# Estimates from a network trained on simulations for possibly hypothetical materials (not calculations)

ML-r2SCAN shifted to the HSE06 gap run on K2Pu3O8(TeO3)2 (P-1) finished: photon energy at which the direct absorption coefficient reaches 1 μm⁻¹ = 2.80 eV
ML-r2SCAN shifted to the HSE06 gap run on Cs₂O₁₄P₄Pd₃ (Cmc2₁) finished: photon energy at which the direct absorption coefficient reaches 1 μm⁻¹ = 3.62 eV
ML-r2SCAN+rVV10 shifted to the HSE06 gap run on AlBi₂ClSe₄ (C2/m) finished: photon energy at which the direct absorption coefficient reaches 1 μm⁻¹ = 2.23 eV
ML-r2SCAN+rVV10 shifted to the HSE06 gap run on AuIn₅S₄Se₄ (P-42m) finished: photon energy at which the direct absorption coefficient reaches 1 μm⁻¹ = 1.20 eV
ML-r2SCAN shifted to the HSE06 gap with spin–orbit coupling run on LaPtBi (lanthanum platinum bismuthide) (F-43m) finished: photon energy at which the direct absorption coefficient reaches 1 μm⁻¹ = 0.40 eV
ML-r2SCAN shifted to the HSE06 gap with spin–orbit coupling run on AgBiS₃Sr (P2₁/m) finished: photon energy at which the direct absorption coefficient reaches 1 μm⁻¹ = 1.71 eV
ML-r2SCAN+rVV10 shifted to the HSE06 gap run on C₁₃H₈Cl₄P₂ (P2/m) finished: photon energy at which the direct absorption coefficient reaches 1 μm⁻¹ = 4.46 eV
ML-r2SCAN+rVV10 shifted to the HSE06 gap run on Ce₂Cs₂PbS₆ (C2/m) finished: photon energy at which the direct absorption coefficient reaches 1 μm⁻¹ = 2.11 eV
ML-r2SCAN+rVV10 shifted to the HSE06 gap run on C₅H₅AgFP₅O₄ (P-1) finished: photon energy at which the direct absorption coefficient reaches 1 μm⁻¹ = 5.14 eV
ML-r2SCAN shifted to the HSE06 gap run on PuNa5S4 (P-1) finished: photon energy at which the direct absorption coefficient reaches 1 μm⁻¹ = 2.49 eV
ML-r2SCAN+U shifted to the HSE06 gap run on CoF₆MgNa₂ (P2₁/c) finished: photon energy at which the direct absorption coefficient reaches 1 μm⁻¹ = 7.22 eV
ML-r2SCAN shifted to the HSE06 gap run on Ba₆Mo₃O₁₈PtY₂ (P3m1) finished: photon energy at which the direct absorption coefficient reaches 1 μm⁻¹ = 2.33 eV
ML-r2SCAN shifted to the HSE06 gap run on CaCs₄F₁₂Zn₃ (Im-3m) finished: photon energy at which the direct absorption coefficient reaches 1 μm⁻¹ = 8.08 eV
ML-r2SCAN+U shifted to the HSE06 gap run on La₂S₇Ti₂ (Fd-3m) finished: photon energy at which the direct absorption coefficient reaches 1 μm⁻¹ = 1.02 eV
ML-r2SCAN shifted to the HSE06 gap run on B₆Bi₄S₁₅ (C2/c) finished: photon energy at which the direct absorption coefficient reaches 1 μm⁻¹ = 2.45 eV
ML-r2SCAN+U shifted to the HSE06 gap run on SnMoSeSO8 (C2/m) finished: photon energy at which the direct absorption coefficient reaches 1 μm⁻¹ = 3.44 eV